compound, space group, functional, elastic tensor component C13 [GPa]
tetragonal La2IrPd3Au3, P4/mmm, ML-r²SCAN, 105
tetragonal Nb5Tl6Pt3Rh, I41md, ML-r²SCAN, 82
tetragonal Al16IrPt7, I4/mcm, ML-r²SCAN, 115
rhombohedral Ti5In2C3, R-3m, ML-r²SCAN, 66
hexagonal Ti3Hf3FeAs2, P-62m, ML-r²SCAN, 97
rhombohedral Zr3TiBiSb4, R-3m, ML-r²SCAN, 58
monoclinic Ba5YTe6, C2/m, ML-r2SCAN+rVV10, 30
hexagonal Mg2RhGe, P63/mmc, ML-r²SCAN, 37
hexagonal Sc3AuZn2Sn3, P-62m, ML-r²SCAN, 60
tetragonal AuInSn, P42/mmc, ML-r²SCAN, 60
trigonal ZrV6P4, P312, ML-r²SCAN, 127
Pd2Mn2Zr, I4/mmm, ML-r²SCAN, 106
rhombohedral SrCaAg4In2, R-3m, ML-r²SCAN, 26
RhCu6Au, P4/mmm, ML-r²SCAN, 158
monoclinic Ga6Al7, C2/m, ML-r²SCAN, 61
monoclinic ordered SnTe0.5S1.5, Pm, ML-r2SCAN+rVV10, 20
triclinic SrCa2Si3O9, P-1, ML-r²SCAN, 54
monoclinic Sn9Te3As16, Pm, ML-r2SCAN+rVV10, 20
orthorhombic SrAg2SiTe4, I222, ML-r2SCAN+rVV10, 25
GeSn4Se4, P-3m1, ML-r2SCAN+rVV10, 24
BaPdO2, P21/c, ML-r²SCAN, 62
hexagonal BaP, P63/mmc, ML-r2SCAN+rVV10, 24
tetragonal Hf3In4, P4/mbm, ML-r²SCAN, 63
monoclinic TaFePd, P21/m, ML-r²SCAN, 140
orthorhombic TiNb2Mo3, Cmmm, ML-r²SCAN, 159
orthorhombic MgPdCuZn, Pmmm, ML-r²SCAN, 99
trigonal Ti3ZnMg2, P-3m1, ML-r²SCAN, 27
walstromite (BaCa2Si3O9), -, ML-r²SCAN, 52
hexagonal CaIr6SiAs3, P-6m2, ML-r²SCAN, 174
tetragonal Y2Pt4ZnTi3, P-4m2, ML-r²SCAN, 124
tetragonal HfTi2In, P4/mmm, ML-r²SCAN, 79
orthorhombic Y5Rh2S12, Pmn21, ML-r2SCAN+U, 57